Machine-learning estimates, not calculations

Al2O3 in R-3c, interstitial He diffusion, corundum, 2+ charge state by ML-estimated DFT (r2SCAN) -> migration barrier 2.79 eV